crystal  space group  theory  result
OsPt3Si2  P-4m2, No. 115  ML-r2SCAN meta-GGA  plasma frequency 5.22 eV
Rh6Pd5Si  Immm, No. 71  ML-r2SCAN meta-GGA  plasma frequency 4.00 eV
LaYFe2Au2  R-3m, No. 166  ML-r2SCAN meta-GGA  plasma frequency 2.58 eV
Hf2CuZn3  P63/mmc, No. 194  ML-r2SCAN meta-GGA  plasma frequency 3.92 eV
V6Mo5Ge  Immm, No. 71  ML-r2SCAN meta-GGA  plasma frequency 3.73 eV
Zr3Se  Pm-3m, No. 221  ML-r2SCAN meta-GGA  plasma frequency 4.52 eV
Sc4MoSe2S  P2/m  ML-r2SCAN meta-GGA  plasma frequency 2.63 eV
Ti3AlN  Pm-3m, No. 221  ML-r2SCAN meta-GGA  plasma frequency 2.43 eV
Al4NbN5  P4/mmm  ML-r2SCAN meta-GGA  plasma frequency 4.60 eV
Zn7CuMo16S16  P-4  ML-r2SCAN meta-GGA  plasma frequency 1.01 eV
Li6Ca11Mg4In3  Cmmm  ML-r2SCAN meta-GGA  plasma frequency 2.76 eV
Ba12Zr5Ga6O4  I4/mcm, No. 140  ML-r2SCAN meta-GGA  plasma frequency 1.31 eV
Sr3HfFe2Te9  P-3m1, No. 164  ML-r2SCAN+U  plasma frequency 2.41 eV
Zr5RuGa3  P63/mcm, No. 193  ML-r2SCAN meta-GGA  plasma frequency 2.58 eV
Sc7ZrSe4  Pna21, No. 33  ML-r2SCAN meta-GGA  plasma energy in r2SCAN 1.41 eV
V3Ga4  C2/m  ML-r2SCAN meta-GGA  plasma frequency 1.96 eV
Y2Cu4TlGe3  P-4m2  ML-r2SCAN meta-GGA  plasma frequency 4.46 eV
ThFeB4  Cmmm, No. 65  ML-r2SCAN meta-GGA  plasma frequency 2.53 eV
Tm2Cu5AgAu8  P4/mmm, No. 123  ML-r2SCAN meta-GGA  plasma frequency 5.40 eV
La2PBr2  P-3m1, No. 164  ML-r2SCAN+rVV10  plasma frequency 2.68 eV
Zr4NbMoC2N2  Pmma  ML-r2SCAN meta-GGA  plasma frequency 3.94 eV
Y2Ta3Si4  Pnma, No. 62  ML-r2SCAN meta-GGA  plasma frequency 2.10 eV
Nb4MoRh5  Pmmm, No. 47  ML-r2SCAN meta-GGA  plasma frequency 6.55 eV
DyPd4As2  P42/mnm  ML-r2SCAN meta-GGA  plasma frequency 3.45 eV